Q: What does ML-r2SCAN+rVV10 give for amorphous Al63Zn31Sb6 oxide (remark: a learned potential made the glass)?
A: The ΔEf is -2.67 eV/atom.

Q: What does ML-r2SCAN+rVV10 give for a-Te76Ge13As11 (remark: a learned potential made the glass)?
A: The ΔEf is 0.09 eV/atom.

Task: estimate the ML-r2SCAN+rVV10 result for a-Sb43Te41Ga16 (remark: a learned potential made the glass).
Answer: ΔEf -0.05 eV/atom

Task: estimate the ML-r2SCAN+rVV10 result for amorphous Sb6Ge84Se10 (remark: a learned potential made the glass).
Answer: ΔEf 0.15 eV/atom

Q: What does ML-r2SCAN+rVV10 give for amorphous Ta65Te23Si12 oxide (remark: a learned potential made the glass)?
A: The ΔEf is -2.61 eV/atom.

Task: estimate the ML-r2SCAN+rVV10 result for a-SnO2-TeO2-In2O3 (molar ratio 80:14.7:5.3) (remark: a learned potential made the glass).
Answer: ΔEf -1.69 eV/atom

Q: What does ML-r2SCAN+rVV10 give for amorphous Sn40In29Ni16Zn15 oxide (remark: a learned potential made the glass)?
A: The ΔEf is -1.72 eV/atom.

Q: What does ML-r2SCAN+rVV10 give for a-B50H12N38 (3.210 g/cc) (remark: a learned potential made the glass)?
A: The ΔEf is -0.54 eV/atom.

Q: What does ML-r2SCAN+rVV10 give for a-Se76Te15Hf9 (remark: a learned potential made the glass)?
A: The ΔEf is -0.16 eV/atom.

Q: What does ML-r2SCAN+rVV10 give for amorphous Zr81La19 oxide (remark: a learned potential made the glass)?
A: The ΔEf is -3.71 eV/atom.

Task: estimate the ML-r2SCAN+rVV10 result for a-SiO2-La2O3 (molar ratio 91.9:8.1) (remark: a learned potential made the glass).
Answer: ΔEf -3.09 eV/atom

Task: estimate the ML-r2SCAN+rVV10 result for a-Se51Ge39Si10 (remark: a learned potential made the glass).
Answer: ΔEf -0.17 eV/atom

Q: What does ML-r2SCAN+rVV10 give for amorphous Al49B32In19 oxide (remark: a learned potential made the glass)?
A: The ΔEf is -2.71 eV/atom.

Q: What does ML-r2SCAN+rVV10 give for a-Hf0.82Si0.18O0.8N0.8 (remark: a learned potential made the glass)?
A: The ΔEf is -2.56 eV/atom.

Q: What does ML-r2SCAN+rVV10 give for a-Ta2O5-ZrO2 (molar ratio 73.9:26.1) (remark: a learned potential made the glass)?
A: The ΔEf is -3.11 eV/atom.

Task: estimate the ML-r2SCAN+rVV10 result for amorphous In64Si20Sn8Ni8 oxide (remark: a learned potential made the glass).
Answer: ΔEf -2.04 eV/atom

Q: What does ML-r2SCAN+rVV10 give for a-La2O3-Al2O3 (molar ratio 78:22) (remark: a learned potential made the glass)?
A: The ΔEf is -3.61 eV/atom.

Task: estimate the ML-r²SCAN result for Ni71B26Zn3 metallic glass (remark: a learned potential made the glass).
Answer: ΔEf -0.13 eV/atom

Q: What does ML-r2SCAN+rVV10 give for amorphous Si51Al22Mg20Lu7 oxide (remark: a learned potential made the glass)?
A: The ΔEf is -3.08 eV/atom.

Q: What does ML-r2SCAN+rVV10 give for a-In2O3–SnO2–Al2O3 (47 mol% In2O3, 48.5 mol% SnO2, 4.5 mol% Al2O3) (remark: a learned potential made the glass)?
A: The ΔEf is -1.85 eV/atom.

Task: estimate the ML-r2SCAN+rVV10 result for amorphous Ga37In32Ge22N9 oxide (remark: a learned potential made the glass).
Answer: ΔEf -1.87 eV/atom

Task: estimate the ML-r2SCAN+rVV10 result for a-ZnO–Ga2O3–GeO2 (69.4 mol% ZnO, 15.6 mol% Ga2O3, 15 mol% GeO2) (remark: a learned potential made the glass).
Answer: ΔEf -1.72 eV/atom

Task: estimate the ML-r²SCAN result for Fe80Nb11Si5B4 metallic glass (remark: a learned potential made the glass).
Answer: ΔEf 0.08 eV/atom

Task: estimate the ML-r2SCAN+rVV10 result for a-SrO-SiO2 (molar ratio 84:16) (remark: a learned potential made the glass).
Answer: ΔEf -3.10 eV/atom

Q: What does ML-r2SCAN+rVV10 give for a-Al2O3–ZrO2–HfO2 (33.3 mol% Al2O3, 57.3 mol% ZrO2, 9.3 mol% HfO2) (remark: a learned potential made the glass)?
A: The ΔEf is -3.47 eV/atom.

Q: What does ML-r2SCAN+rVV10 give for a-P41Sb40Se19 (remark: a learned potential made the glass)?
A: The ΔEf is 0.07 eV/atom.

Task: estimate the ML-r2SCAN+rVV10 result for a-Si41Se29Ge22Te8 (remark: a learned potential made the glass).
Answer: ΔEf -0.04 eV/atom

Task: estimate the ML-r2SCAN+rVV10 result for amorphous Sb20As14Se66 (remark: a learned potential made the glass).
Answer: ΔEf -0.08 eV/atom

Task: estimate the ML-r2SCAN+rVV10 result for a-Lu0.51Hf0.49O1.08N0.44 (remark: a learned potential made the glass).
Answer: ΔEf -3.13 eV/atom

Task: estimate the ML-r2SCAN+rVV10 result for a-Al0.5Hf0.3Zr0.2O1.17N0.39 (remark: a learned potential made the glass).
Answer: ΔEf -2.93 eV/atom

Q: What does ML-r2SCAN+rVV10 give for a-SiO2–SrO–B2O3–Bi2O3 (56.1 mol% SiO2, 26.9 mol% SrO, 11.1 mol% B2O3, 5.8 mol% Bi2O3) (remark: a learned potential made the glass)?
A: The ΔEf is -2.84 eV/atom.

Task: estimate the ML-r2SCAN+rVV10 result for a-Si0.92Zr0.08O0.63N0.91 (remark: a learned potential made the glass).
Answer: ΔEf -1.80 eV/atom